A fitted model's guesses for materials that may not exist (not simulated directly)

When TiS3 monolayer on a Sc (0001) electrode is calculated with ML-r2SCAN+rVV10 with HSE06 band edges (remark: this method failed a lab check), the n-type SBH is -0.05 eV.